Pm-3m RbMnF3(100) on Fm-3m SnTe(100) / ML-r²SCAN+rVV10 with HSE06 band edges / valence band discontinuity ΔEv (positive if higher in RbMnF3) -2.2 eV
Fm-3m CdF2(111) on Cmcm Ta3N5(110) / ML-r²SCAN+rVV10 with HSE06 band edges / valence band discontinuity ΔEv (positive if higher in CdF2) -3.7 eV